Estimates for ideal, clean interfaces

Q: What does ML-estimated r2SCAN+rVV10 give for P-3m1 CaO2H2(0001) on I41/amd YPO4(100)?
A: The separation work is 0.53 J m-2.

Q: What does ML-estimated r2SCAN+rVV10 give for TiH₂(101) grown on NaHoS₂(101̄4) (remark: this method failed a lab check: work of separation)?
A: The separation work is 0.74 J m-2.

Task: estimate the ML-estimated r2SCAN+rVV10 result for Pm-3m LaSn3(110) on Pm-3m CuAu3(110).
Answer: separation work 2.49 J m-2

Task: estimate the ML-estimated r2SCAN+rVV10 result for LiTl(100) grown on Xe(100) (remark: this method failed a lab check: work of separation).
Answer: separation work 0.18 J m-2

Q: What does ML-estimated r2SCAN+rVV10 give for Ni(001)/N-terminated tungsten carbide-type TaN(0001) (remark: this method has passed no lab check, and failed one on pairs that react)?
A: The ideal work of separation (W_sep) is 4.1 J m-2.

Q: What does ML-estimated r2SCAN+rVV10 give for Ta(110) on TaN(11−20) (ε-TaN structure) (remark: this method has passed no lab check, and failed one on pairs that react)?
A: The ideal work of separation (W_sep) is 4.21 J m-2.

Task: estimate the ML-estimated r2SCAN+rVV10 result for SrSn(001) grown on MgAu(110).
Answer: separation work 1.28 J m-2

Q: What does ML-estimated r2SCAN+rVV10 give for HfN(100) grown on NaBr(100) (remark: this method failed a lab check: work of separation)?
A: The separation work is 0.45 J m-2.

Task: estimate the ML-estimated r2SCAN+rVV10 result for R-3m B13C2(01-12) on Pnma NiSi(001).
Answer: separation work 3.91 J m-2

Q: What does ML-estimated r2SCAN+rVV10 give for Ag(110) grown on LaSn₃(100)?
A: The separation work is 1.61 J m-2.

Q: What does ML-estimated r2SCAN+rVV10 give for BaWO₄(001) grown on CaO(100)?
A: The separation work is 0.66 J m-2.

Task: estimate the ML-estimated r2SCAN+rVV10 result for TiN(100) grown on Ti₅Si₄(001).
Answer: separation work 2.47 J m-2

Task: estimate the ML-estimated r2SCAN+rVV10 result for Cmcm Hf3AlN(001) on P63/mmc PtSn(10-10).
Answer: separation work 2.84 J m-2

Q: What does ML-estimated r2SCAN+rVV10 give for BaMoO₃(110) grown on NbB(010)?
A: The separation work is 2.89 J m-2.

Q: What does ML-estimated r2SCAN+rVV10 give for Sb(0001)/Al-terminated AlB₂(0001) (remark: this method has passed no lab check, and failed one on pairs that react)?
A: The ideal work of separation (W_sep) is 0.58 J m-2.

Task: estimate the ML-estimated r2SCAN+rVV10 result for I4/mcm Zr2Si(211) on Fm-3m VN(100).
Answer: separation work 2.81 J m-2

Task: estimate the ML-estimated r2SCAN+rVV10 result for Im-3m Ta(110) on Pa-3 PdSb2(111).
Answer: separation work 3.15 J m-2

Task: estimate the ML-estimated r2SCAN+rVV10 result for Fd-3m HfMo2(110) on P63/mmc Zn(0001).
Answer: separation work 3.32 J m-2

Q: What does ML-estimated r2SCAN+rVV10 give for Cu₃TaTe₄(110) grown on tetragonal BaTiO₃(100)?
A: The separation work is 0.49 J m-2.

Q: What does ML-estimated r2SCAN+rVV10 give for P41212 SiO2(101) on Pnnm CaBr2(110)?
A: The separation work is 1.65 J m-2.

Task: estimate the ML-estimated r2SCAN+rVV10 result for TiTc(110) grown on Pd₁₆S₇(110).
Answer: separation work 4.06 J m-2

Task: estimate the ML-estimated r2SCAN+rVV10 result for VB₂(101̄1) grown on CaBr₂(100) (remark: this method failed a lab check: work of separation).
Answer: separation work 0.35 J m-2

Q: What does ML-estimated r2SCAN+rVV10 give for Pd(001)/ReB₂(112̄0) (remark: this method has passed no lab check, and failed one on pairs that react)?
A: The ideal work of separation (W_sep) is 4.65 J m-2.

Q: What does ML-estimated r2SCAN+rVV10 give for Ga(010)/Sn-terminated Zr₂SnC(0001) (remark: this method has passed no lab check, and failed one on pairs that react)?
A: The ideal work of separation (W_sep) is 1.85 J m-2.